Output of a DFT surrogate for known or invented materials (not first-principles results).

As<sub>2</sub>Se<sub>3</sub>(010) [P2<sub>1</sub>/c] on BN(0001) [P6<sub>3</sub>/mmc] was studied in ML-r2SCAN+rVV10, where its interfacial dipole equals 0.2 eV. I41/amd ZrSiO4(100) on Pmn21 Cu2HgSiSe4(010) was studied in ML-r2SCAN+rVV10, where its interfacial dipole equals 0.1 eV.